Cl on S's site in KErS2 (space group R-3m) was studied in ML-HSE06 (remark: further charges may be stable; 4f levels left out), where its transition level above valence band (0/-1) equals 3.5 eV.
The point defect H<sub>i</sub> in aluminum orthotantalate (AlTaO<sub>4</sub>) (space group No. 60) was studied in ML-DD-RSH-CAM (remark: further charges may be stable), where its transition level above valence band (0/-1) equals 5.9 eV.
The point defect v<sub>Se</sub> in Ga<sub>4</sub>YbSr<sub>2</sub>Se<sub>10</sub> (space group No. 2) was studied in ML-HSE06 (remark: further charges may be stable), where its transition level above valence band (0/-1) equals 1.2 eV.
As vacancy in Cd2SnGeAs4 (space group I-4) was studied in ML-HSE06 (remark: further charges may be stable), where its transition level above valence band (0/-1) equals 0.4 eV.
The point defect Li<sub>Mg</sub> in magnesium gallium oxide (MgGa<sub>2</sub>O<sub>4</sub>) (space group No. 74) was studied in ML-HSE06 (remark: further charges may be stable), where its transition level above valence band (0/-1) equals 0.9 eV.
The point defect v<sub>Rb</sub> in Li<sub>2</sub>KRbO<sub>2</sub> (space group No. 129) was studied in ML-HSE06 (remark: further charges may be stable), where its transition level above valence band (0/-1) equals 0.5 eV.
V on Bi's site in Sr2BiV3O11 (space group P-1) was studied in ML-HSE06 (remark: further charges may be stable), where its transition level above valence band (0/-1) equals 3.2 eV.
The point defect Li<sub>Ca</sub> in Ca<sub>3</sub>BN<sub>3</sub> (space group No. 123) was studied in ML-r²SCAN with HSE06 band edges (remark: further charges may be stable), where its transition level above valence band (0/-1) equals 0.1 eV.
The point defect F<sub>i</sub> in TlBe<sub>2</sub>Rb<sub>7</sub>As<sub>7</sub>Br<sub>7</sub>F<sub>26</sub> (space group No. 9) was studied in ML-HSE06 (remark: further charges may be stable), where its transition level above valence band (0/-1) equals 1.3 eV.
The point defect Mo<sub>Ta</sub> in Ta<sub>4</sub>Ba<sub>5</sub>O<sub>15</sub> (space group No. 164) was studied in ML-HSE06 (remark: further charges may be stable), where its transition level above valence band (0/-1) equals 4.0 eV.
The point defect v<sub>Se</sub> in In<sub>2</sub>LiNaSeS<sub>3</sub> (space group No. 24) was studied in ML-r²SCAN with HSE06 band edges (remark: further charges may be stable), where its transition level above valence band (0/-1) equals 2.8 eV.
Within ML-r²SCAN with HSE06 band edges, Cu on Br's site in Br2Cl5F5 (space group P21) (remark: further charges may be stable) is found to have a transition level above valence band (0/-1) of 2.1 eV.